orthorhombic Na2CoSe2 (Cmc2_1, no. 36) was studied in ML-r2SCAN meta-GGA, where its valence-band hole effective mass equals 3.0 m₀.